Machine-learning estimates, not calculations

* SiC, Co_int with charge +1, 3C: estimated HSE06 migration barrier 2.8 eV
* beta-Si3N4, Ti_Si-Si_i complex: ML-HSE06 charge-conserving binding energy for Ti_Si(0) + Si_i(+1) → Ti_Si–Si_i(+1) 1.42 eV
* In2O3 in Ia-3, lithium hopping via vacancies, bixbyite, on In's site, paired with a vacancy of In, charge -5: ML-HSE06 migration barrier 1.54 eV
* alpha-Al2O3 in R-3c, nearest-neighbor pair of a P atom occupying an O site and Fe in place of one Al atom: ML-predicted HSE06 binding energy (positive if they attract) (Fe_Al(-2) + P_O(-1) → Fe_Al–P_O(-3)) -0.23 eV